Surrogate-model predictions

1. tetragonal ZrO2(100) with a MgTi2O5(001) overlayer: ML-r²SCAN+rVV10 work of separation 1.9 J/m²
2. NbIr3(100) with a NbIr(101) overlayer: ML-r²SCAN+rVV10 work of separation 5.5 J/m²
3. cubic GeTe(100) with a ZrW2(100) overlayer: ML-r²SCAN+rVV10 (remark: this method failed a lab check: work of separation) work of separation 3.32 J/m²
4. YCuO2(10-10) with a LaZn(110) overlayer: ML-r²SCAN+rVV10 (remark: this method failed a lab check: work of separation) work of separation 1.28 J/m²
5. B-type pentoxide-structured Nb2O5(100)/NiAl(110) interface: ML-r²SCAN+rVV10 (remark: this method failed a lab check: a work of adhesion's change between two substrates) work of separation 0.98 J/m²
6. SrN2O6(100) with a SrHg(100) overlayer: ML-r²SCAN+rVV10 (remark: this method failed a lab check: work of separation) work of separation 3.18 J/m²
7. La2O2Te(103) with a Sn(110) overlayer: ML-r²SCAN+rVV10 (remark: this method failed a lab check: work of separation) work of separation 0.64 J/m²
8. Pnnm OsSb2(101) on Pn-3m SiC2N4(100): ML-r²SCAN+rVV10 work of separation 1.42 J/m²
9. Pt(111) with a bcc W(100) overlayer: ML-r²SCAN+rVV10 work of separation 5.85 J/m²
10. tetragonal ZrO2(001) with a Zr(10-10) overlayer: ML-r²SCAN+rVV10 (remark: this method failed a lab check: work of separation) work of separation 2.55 J/m²
11. X2 oxyorthosilicate-structured Y2SiO5(001)/NiAl(110) interface: ML-r²SCAN+rVV10 (remark: this method failed a lab check: a work of adhesion's change between two substrates) work of separation 1.08 J/m²
12. hexagonal Co(0001) with a Tc(0001) overlayer: ML-r²SCAN+rVV10 work of separation 4.65 J/m²